Machine-learning estimates, not calculations

Calculations on the NdCd (110)/Mo3Si (100) interface with ML-estimated r2SCAN+rVV10 yield a W_sep of 2.92 J/m².

With ML-estimated r2SCAN+rVV10, we obtain for the tetragonal YSi2 (001)/LaZn (100) interface a W_sep of 2.57 J/m².